Neural-network predictions for known or invented materials (not simulated directly)

Formula & Symmetry & Case & Theory & Result \\
\hline
tetragonal Ni$_2$IrPdGe$_2$ & No. 107 & - & ML-DFT-r2SCAN & interband contribution to ε$_2$ at 5 eV 9 \\
triclinic Ba$_4$Mg$_3$CdSi$_8$O$_{24}$ & No. 1 & - & ML-r²SCAN+U shifted to the HSE06 gap & optical absorption edge at 10 μm⁻¹ (direct transitions only) 7.3 eV \\
Ru(0001) on Mo-terminated rhombohedral MoB2-type MoB$_2$(0001) & - & - & ML-r²SCAN+rVV10 & interface distance d$_{int}$ 2.2 Å \\
orthorhombic Sr$_2$MgAuZn$_2$ & No. 72 & - & ML-DFT-r2SCAN & interband contribution to ε$_2$ at 1 eV 29 \\
AgSnTeO6 & C2/c & at 300 K & ML-DFT-r2SCAN & phonon thermal diffusivity 3.1 mm²/s \\
orthorhombic K$_5$PaZn$_3$Ag$_6$F$_{22}$ & No. 71 & - & ML-r²SCAN shifted to the HSE06 gap & n$_c$(589 nm) 1.6 \\
Eu11Be6As12 & C2/m & - & ML-r²SCAN+rVV10 & spin polarization of the density of states at the Fermi level 98 % \\
monoclinic Li$_7$SbO$_6$ & No. 9 & - & ML-DFT-HSE06 & magnetic moment 0.00 Bohr magnetons per atom \\